Values estimated by a neural network:

Crystal	Theory	Remark	Ideal work of separation [J/m2]
cubic Rb2SnCl6(110) on a tetragonal CuAu(001) substrate, fit 2	ML-r²SCAN+rVV10	this method failed a lab check	1.0
Pbca HfO2(010) on C2/m Ni3Sn4(100)	ML-r²SCAN+rVV10	this method failed a lab check	1.7
scheelite-type CaZnF4(001) on a hexagonal ZnO(11-20) substrate	ML-r²SCAN+rVV10	this method failed a lab check	1.7
tetragonal CrO2(110) on a cubic RuAl(110) substrate	ML-r²SCAN+rVV10	this method failed a lab check	3.2
tetragonal ZrO2(001) on a bcc Mo(110) substrate	ML-r²SCAN+rVV10	this method failed a lab check	2.6
Pmc21 AlInN2(100) [wurtzite (11-20)] on Ia-3 Tm2O3(110)	ML-r²SCAN+rVV10	this method failed a lab check	2.0
α2-Ti3Al(10-10) on an orthorhombic Co2Si(100) substrate	ML-r²SCAN+rVV10	this method failed a lab check	5.6
Fd-3m YIr2(111) on F-43m ZnSe(110)	ML-r²SCAN+rVV10	this method failed a lab check	1.9
hexagonal ZnO(0001)A on an orthorhombic CaSc2O4(001) substrate	ML-r²SCAN+rVV10	this method failed a lab check	2.0
tetragonal AlGaAs2(100) [zincblende (110)] on a cubic ZnSe(110) substrate	ML-r²SCAN+rVV10	this method failed a lab check	1.6
trigonal Ti3O(0001) on a rhombohedral RbSmO2(10-14) substrate	ML-r²SCAN+rVV10	this method failed a lab check	1.5
orthorhombic NiSi(111) on a BaTa4O6(001) (P4/mmm) substrate	ML-r²SCAN+rVV10	this method failed a lab check	1.8